Within ML-DFT (r2SCAN), KBBr₃ [P2₁/c] is found to have an estimated bandgap energy of 4.83 eV.